These calculated values have been blurred a little, so none is exact.

Note that the approximate r²SCAN shift of the band offsets (Al0.5Ga0.5As less GaAs) for Al- or Ga-site B at the Al₀.₅Ga₀.₅As-on-GaAs(001) interface (1.56×10¹⁴ per cm²) is about 0.0 eV.
The shift of the band offsets (In0.25Ga0.75N less GaN) obtained with approximate r²SCAN for Mn in place of Ga or In at the interface of In0.25Ga0.75N on GaN(0001) (2.85×10¹⁴ per cm²) (remark: a nearly equal site gives another shift) is about 0.13 eV.
The entry for boron incorporated on aluminum, gallium or indium sites at the interface between In₀.₅Al₀.₅P and the In₀.₅Ga₀.₅P(001) substrate (0.78×10¹⁴ per cm²) records the approximate r²SCAN shift of the band offsets (In0.5Al0.5P less In0.5Ga0.5P) as about -0.01 eV.
For Pb in place of Ge or Si at the interface of Ge on Si0.25Ge0.75(001) (0.79×10¹⁴ per cm²) (remark: the alloy is an ordered stand-in), we find the approximate r²SCAN shift of the band offsets (Ge less Si0.25Ge0.75) to be about -0.02 eV.
The approximate HSE06 value of the shift of the band offsets (In0.5Ga0.5P less GaAs) for Bi in place of As or P at the interface of In0.5Ga0.5P on GaAs(001) (1.56×10¹⁴ per cm²) is about 0.01 eV.
Next is Si₀.₅Ge₀.₅ on (110) Si with C substitution for either Ge or Si at the interface (0.6×10¹⁴ per cm²) (remark: the alloy is an ordered stand-in), where approximate r²SCAN puts the shift of the band offsets (Si0.5Ge0.5 less Si) at about 0.0 eV.
In the case of an interfacial Sn_Ge or Sn_Si defect in the Ge/Si(111) heterostructure (0.65×10¹⁴ per cm²), the shift of the band offsets (Ge less Si) from approximate r²SCAN is about 0.0 eV.
The approximate r²SCAN shift of the band offsets (Si0.75Ge0.25 less Si) for Si₀.₇₅Ge₀.₂₅ on (001) Si with Sn substitution for either Ge or Si at the interface (0.42×10¹⁴ per cm²) (remark: the alloy is an ordered stand-in) is 0.0 eV.
